Output of a DFT surrogate (not calculations).

VP₄ deposited on GaN(0001̄)
functional: ML-r2SCAN with HSE06 band edges
remark: this method failed a lab check
electron barrier: 0.39 eV

ScIn₃ deposited on 6H-SiC(0001̄)
functional: ML-r2SCAN with HSE06 band edges
remark: this method failed a lab check
electron barrier: 1.46 eV

ZrAg on β-Ga2O3(001)
functional: ML-r2SCAN with HSE06 band edges
remark: this method failed a lab check
electron barrier: -0.08 eV

Ni₄B₃ deposited on CdTe(001)
functional: ML-r2SCAN with HSE06 band edges
remark: this method failed a lab check
electron barrier: 0.42 eV

NbSn₂ deposited on ZnTe(001)
functional: ML-r2SCAN with HSE06 band edges
remark: this method failed a lab check
electron barrier: 1.32 eV

TaB₂ deposited on 4H-SiC(0001̄)
functional: ML-r2SCAN with HSE06 band edges
remark: this method failed a lab check
electron barrier: 0.34 eV

Pd deposited on F-terminated diamond(110)
functional: ML-r2SCAN with HSE06 band edges
remark: this method failed a lab check
electron barrier: 1.31 eV

V₂AlC deposited on Si(111), with segregated O
functional: ML-r2SCAN with HSE06 band edges
remark: this method failed a lab check
electron barrier: 0.42 eV

Hf₂Au deposited on 3C-SiC(110)
functional: ML-r2SCAN with HSE06 band edges
remark: this method failed a lab check
electron barrier: 0.40 eV

V₂AlC deposited on N-terminated diamond(111)
functional: ML-r2SCAN with HSE06 band edges
remark: this method failed a lab check
electron barrier: 1.76 eV

Hf₅Ge₃ deposited on 3C-SiC(110)
functional: ML-r2SCAN with HSE06 band edges
remark: this method failed a lab check
electron barrier: 0.48 eV

NbPd₃ deposited on β-Ga₂O₃(100)
functional: ML-r2SCAN with HSE06 band edges
remark: this method failed a lab check
electron barrier: 0.59 eV

CaAg deposited on InP(110)
functional: ML-r2SCAN with HSE06 band edges
remark: this method failed a lab check
electron barrier: 0.09 eV

Ru₂P deposited on α-Ga₂O₃(112̄0)
functional: ML-r2SCAN with HSE06 band edges
remark: this method failed a lab check
electron barrier: 0.90 eV

Zr₃Au deposited on β-Ga₂O₃(2̄01)
functional: ML-r2SCAN with HSE06 band edges
remark: this method failed a lab check
electron barrier: -0.29 eV

YGa₂ deposited on 6H-SiC(0001)
functional: ML-r2SCAN with HSE06 band edges
remark: this method failed a lab check
electron barrier: 1.04 eV

ScPd₂Ga deposited on Ge(110)
functional: ML-r2SCAN with HSE06 band edges
remark: this method failed a lab check
electron barrier: 0.45 eV

ScRh deposited on GaN(0001)
functional: ML-r2SCAN with HSE06 band edges
remark: this method failed a lab check
electron barrier: 0.71 eV

Zr₃Fe deposited on Si(110)
functional: ML-r2SCAN with HSE06 band edges
remark: this method failed a lab check
electron barrier: 0.32 eV

W deposited on GaN(0001̄)
functional: ML-r2SCAN with HSE06 band edges
remark: this method failed a lab check
electron barrier: 1.06 eV

ZrNi₂Si₂ deposited on ZnO(0001)
functional: ML-r2SCAN with HSE06 band edges
remark: this method failed a lab check
electron barrier: -0.96 eV

PtSn₄ deposited on Ga₂AsSb(110)
functional: ML-r2SCAN with HSE06 band edges
remark: this method failed a lab check
electron barrier: 0.25 eV

CrB deposited on AlP(001)
functional: ML-r2SCAN with HSE06 band edges
remark: this method failed a lab check
electron barrier: 0.69 eV

HfPd₃ deposited on GaN(0001)
functional: ML-r2SCAN with HSE06 band edges
remark: this method failed a lab check
electron barrier: 1.13 eV

TaRu deposited on H-terminated diamond(110)
functional: ML-r2SCAN with HSE06 band edges
remark: this method failed a lab check
electron barrier: 4.68 eV

V2AlC on AlN(10-10)
functional: ML-r2SCAN with HSE06 band edges
remark: this method failed a lab check
electron barrier: 2.61 eV

NbPt2 on CdSe(10-10)
functional: ML-r2SCAN with HSE06 band edges
remark: this method failed a lab check
electron barrier: -0.02 eV

ZrCr₂ deposited on diamond(001)
functional: ML-r2SCAN with HSE06 band edges
remark: this method failed a lab check
electron barrier: 3.81 eV

ErAu on Si(001)
functional: ML-r2SCAN with HSE06 band edges
remark: this method failed a lab check; 4f levels left out
electron barrier: 0.14 eV

NbB deposited on ZnS(001)
functional: ML-r2SCAN with HSE06 band edges
remark: this method failed a lab check
electron barrier: 1.12 eV

PtSn on Si(001), with segregated Ti
functional: ML-r2SCAN with HSE06 band edges
remark: this method failed a lab check
electron barrier: 0.58 eV

RhGe on Si(001)
functional: ML-r2SCAN with HSE06 band edges
remark: this method failed a lab check
electron barrier: 0.61 eV